{"compound": "amorphous Ti0.9Y0.1O1.95 on Si3Ge", "method": "ML-r2SCAN with hybrid band edges", "remark": "a learned potential made the glass; this method failed a lab check", "conduction-edge offset (Ti0.9Y0.1O1.95 relative to Si3Ge) [eV]": 0.37}
{"compound": "a-Mg0.6Sc0.4O1.2/1L WSe2", "method": "ML-r2SCAN with hybrid band edges", "remark": "a learned potential made the glass; this method failed a lab check", "conduction-edge offset (Mg0.6Sc0.4O1.2 relative to WSe2) [eV]": 2.47}
{"compound": "a-B0.8Al0.2O1.5/1L MoTe2", "method": "ML-r2SCAN with hybrid band edges", "remark": "a learned potential made the glass; this method failed a lab check", "conduction-edge offset (B0.8Al0.2O1.5 relative to MoTe2) [eV]": 2.70}
{"compound": "a-Al0.6La0.4O1.5/GaAs", "method": "ML-r2SCAN with hybrid band edges", "remark": "a learned potential made the glass; this method failed a lab check", "conduction-edge offset (Al0.6La0.4O1.5 relative to GaAs) [eV]": 2.25}
{"compound": "amorphous Zr0.8Be0.2O1.8 on InP", "method": "ML-r2SCAN with hybrid band edges", "remark": "a learned potential made the glass; this method failed a lab check", "conduction-edge offset (Zr0.8Be0.2O1.8 relative to InP) [eV]": 2.24}
{"compound": "a-Dy0.8Ta0.2O1.7/InAs", "method": "ML-r2SCAN with hybrid band edges", "remark": "a learned potential made the glass; this method failed a lab check; 4f levels left out", "conduction-edge offset (Dy0.8Ta0.2O1.7 relative to InAs) [eV]": 3.25}
{"compound": "a-As0.6Hf0.4O2.3/Si3Ge", "method": "ML-r2SCAN with hybrid band edges", "remark": "a learned potential made the glass; this method failed a lab check", "conduction-edge offset (As0.6Hf0.4O2.3 relative to Si3Ge) [eV]": 1.55}
{"compound": "a-Mg0.8Al0.2O1.1/4H-SiC", "method": "ML-r2SCAN with hybrid band edges", "remark": "a learned potential made the glass; this method failed a lab check", "conduction-edge offset (Mg0.8Al0.2O1.1 relative to 4H-SiC) [eV]": 0.13}
{"compound": "a-Dy0.8Hf0.2O1.6/Ge7Sn", "method": "ML-r2SCAN with hybrid band edges", "remark": "a learned potential made the glass; this method failed a lab check; 4f levels left out", "conduction-edge offset (Dy0.8Hf0.2O1.6 relative to Ge7Sn) [eV]": 2.99}
{"compound": "a-Hf0.8Nb0.2O2.1/4H-SiC", "method": "ML-r2SCAN with hybrid band edges", "remark": "a learned potential made the glass; this method failed a lab check", "conduction-edge offset (Hf0.8Nb0.2O2.1 relative to 4H-SiC) [eV]": 0.31}
{"compound": "a-Lu0.8Hf0.2O1.6/Ge", "method": "ML-r2SCAN with hybrid band edges", "remark": "a learned potential made the glass; this method failed a lab check", "conduction-edge offset (Lu0.8Hf0.2O1.6 relative to Ge) [eV]": 2.74}
{"compound": "a-Ta0.6Zr0.4O2.3/4H-SiC", "method": "ML-r2SCAN with hybrid band edges", "remark": "a learned potential made the glass; this method failed a lab check", "conduction-edge offset (Ta0.6Zr0.4O2.3 relative to 4H-SiC) [eV]": 0.33}
{"compound": "a-B0.9Ga0.1O1.5/GaSb", "method": "ML-r2SCAN with hybrid band edges", "remark": "a learned potential made the glass; this method failed a lab check", "conduction-edge offset (B0.9Ga0.1O1.5 relative to GaSb) [eV]": 3.79}
{"compound": "a-Al0.6Si0.4O1.46N0.16/Ge7Sn", "method": "ML-r2SCAN with hybrid band edges", "remark": "a learned potential made the glass; this method failed a lab check", "conduction-edge offset (Al0.6Si0.4O1.46N0.16 relative to Ge7Sn) [eV]": 3.69}
{"compound": "a-N0.7Mg0.3O2.05/4H-SiC", "method": "ML-r2SCAN with hybrid band edges", "remark": "a learned potential made the glass; this method failed a lab check", "conduction-edge offset (N0.7Mg0.3O2.05 relative to 4H-SiC) [eV]": 1.75}
{"compound": "amorphous Nb0.7Mg0.3O2.05 on GaN", "method": "ML-r2SCAN with hybrid band edges", "remark": "a learned potential made the glass; this method failed a lab check", "conduction-edge offset (Nb0.7Mg0.3O2.05 relative to GaN) [eV]": 1.04}
{"compound": "a-Dy0.6Tb0.4O1.5/4H-SiC", "method": "ML-r2SCAN with hybrid band edges", "remark": "a learned potential made the glass; this method failed a lab check; 4f levels left out", "conduction-edge offset (Dy0.6Tb0.4O1.5 relative to 4H-SiC) [eV]": -0.25}
{"compound": "amorphous GaYO3 on GaSb", "method": "ML-r2SCAN with hybrid band edges", "remark": "a learned potential made the glass; this method failed a lab check", "conduction-edge offset (GaYO3 relative to GaSb) [eV]": 1.29}
{"compound": "a-Hf0.7Ti0.3O2/SiGe3", "method": "ML-r2SCAN with hybrid band edges", "remark": "a learned potential made the glass; this method failed a lab check", "conduction-edge offset (Hf0.7Ti0.3O2 relative to SiGe3) [eV]": 1.59}
{"compound": "amorphous Be0.8Zr0.2O1.03N0.11 on GaN", "method": "ML-r2SCAN with hybrid band edges", "remark": "a learned potential made the glass; this method failed a lab check", "conduction-edge offset (Be0.8Zr0.2O1.03N0.11 relative to GaN) [eV]": 2.05}
{"compound": "a-Sm0.8Ti0.2O1.6/Si", "method": "ML-r2SCAN with hybrid band edges", "remark": "a learned potential made the glass; this method failed a lab check; 4f levels left out", "conduction-edge offset (Sm0.8Ti0.2O1.6 relative to Si) [eV]": 1.56}
{"compound": "amorphous Nd0.6Ti0.4O1.7 on 4H-SiC", "method": "ML-r2SCAN with hybrid band edges", "remark": "a learned potential made the glass; this method failed a lab check; 4f levels left out", "conduction-edge offset (Nd0.6Ti0.4O1.7 relative to 4H-SiC) [eV]": 0.01}
{"compound": "amorphous Y0.8Ge0.2O1.8Sr0.2 on GaN", "method": "ML-r2SCAN with hybrid band edges", "remark": "a learned potential made the glass; this method failed a lab check", "conduction-edge offset (Y0.8Ge0.2O1.8Sr0.2 relative to GaN) [eV]": 1.59}
{"compound": "a-Si2Er2O7/4H-SiC", "method": "ML-r2SCAN with hybrid band edges", "remark": "a learned potential made the glass; this method failed a lab check; 4f levels left out", "conduction-edge offset (Si2Er2O7 relative to 4H-SiC) [eV]": 1.58}
{"compound": "a-Nb0.7Zr0.3Se2.35/GaN", "method": "ML-r2SCAN with hybrid band edges", "remark": "a learned potential made the glass; this method failed a lab check", "conduction-edge offset (Nb0.7Zr0.3Se2.35 relative to GaN) [eV]": 0.77}
{"compound": "a-La0.7Si0.3O1.65/InP", "method": "ML-r2SCAN with hybrid band edges, after melting in r2SCAN", "remark": "this method failed a lab check", "conduction-edge offset (La0.7Si0.3O1.65 relative to InP) [eV]": 3.00}
{"compound": "a-Lu2O3/InAlAs2", "method": "ML-r2SCAN with hybrid band edges", "remark": "a learned potential made the glass; this method failed a lab check", "conduction-edge offset (Lu2O3 relative to InAlAs2) [eV]": 1.60}
{"compound": "a-Al0.6Ta0.4O1.9/SiGe3", "method": "ML-r2SCAN with hybrid band edges", "remark": "a learned potential made the glass; this method failed a lab check", "conduction-edge offset (Al0.6Ta0.4O1.9 relative to SiGe3) [eV]": 1.85}
{"compound": "a-Pr0.6Si0.4O1.7/GaN", "method": "ML-r2SCAN with hybrid band edges", "remark": "a learned potential made the glass; this method failed a lab check; 4f levels left out", "conduction-edge offset (Pr0.6Si0.4O1.7 relative to GaN) [eV]": 2.43}
{"compound": "amorphous Dy0.8Ho0.2O1.5 on Ge", "method": "ML-r2SCAN with hybrid band edges", "remark": "a learned potential made the glass; this method failed a lab check; 4f levels left out", "conduction-edge offset (Dy0.8Ho0.2O1.5 relative to Ge) [eV]": 2.43}
{"compound": "a-SiBaO3/4H-SiC", "method": "ML-r2SCAN with hybrid band edges", "remark": "a learned potential made the glass; this method failed a lab check", "conduction-edge offset (SiBaO3 relative to 4H-SiC) [eV]": 1.44}
{"compound": "a-Zr0.9Mg0.1O1.9/GaN", "method": "ML-r2SCAN with hybrid band edges", "remark": "a learned potential made the glass; this method failed a lab check", "conduction-edge offset (Zr0.9Mg0.1O1.9 relative to GaN) [eV]": 1.38}